Surrogate-model predictions

ML-predicted HSE06 gives a single Nb atom replacing Al and La substituting for Al side by side in corundum (Al2O3) a binding energy of the pair in charge state -1 of 0.54 eV.
ML-estimated HSE06 gives Sb on Si's site next to interstitial Na in low quartz (SiO2) an association energy for Sb_Si(-1) + Na_i(-1) → Sb_Si–Na_i(-2) of 1.06 eV.
estimated HSE06 gives C on the Hf sublattice in the first coordination shell of Lu occupying one Hf site in monoclinic HfO2 (P21/c) a binding energy (positive if they attract) (C_Hf(+1) + Lu_Hf(0) → C_Hf–Lu_Hf(+1)) of 1 eV.
ML-HSE06 predicts that a vacancy on the Ga sublattice next to the Mo_Ga substitutional defect in β-Ga2O3 (C2/m) has a binding energy with pair and constituents neutral of 4.72 eV.
ML-HSE06 predicts that a nearest-neighbor pair of scandium substituting for indium and gallium replacing an indium atom in bixbyite In2O3 has a binding energy of the complex formed via Ga_In(0) + Sc_In(+1) → Ga_In–Sc_In(+1) of 0.17 eV.
ML-HSE06 predicts that P on Ti's site next to a vacancy of Sr in antiferrodistortive SrTiO3 has a pair binding energy for a Fermi level at mid-gap of 0.15 eV.
surrogate HSE06 predicts that Mn on C's site next to Sc on Si's site in 4H-SiC (P63mc) has a binding energy of the complex formed via Mn_C(+2) + Sc_Si(-1) → Mn_C–Sc_Si(+1) of 1.73 eV.
ML-HSE06 gives interstitial F next to interstitial vanadium (V, which isn't a vacancy) in InGaZnO4 (P2/m) (an ordered alloy) a binding energy (positive if they attract) (between neutral defects) of 2.84 eV.